Values estimated by a neural network for possibly hypothetical materials:

[an ML model of a dielectric-dependent hybrid with spin–orbit coupling] junction between β-Ga1.5Al0.5O3 and β-Ga0.75Al1.25O3 on β-AlGaO3(−201) (remark: this method failed a lab check): ΔEc (β-Al1.25Ga0.75O3 relative to β-Al0.5Ga1.5O3) = 0.73 eV
[ML-r2SCAN+rVV10 with HSE06 band edges] P-3m1 Ag2F(10-10) on Fm-3m SrSe(100), fit 2 (remark: this method failed a lab check): Ec − EF at the interface = 2.05 eV